Calculated results with some random noise added

Calculations on the scandium–silicon complex (Sc<sub>Hf</sub>–Si<sub>Hf</sub>) in ferroelectric orthorhombic hafnium dioxide with approximate DFT-HSE06 yield an E<sub>bind</sub> ((Sc<sub>Hf</sub>–Si<sub>Hf</sub>)<sup>0</sup> formed from Sc<sub>Hf</sub><sup>-</sup> + Si<sub>Hf</sub><sup>+</sup>, positive if bound) of 0.36 eV.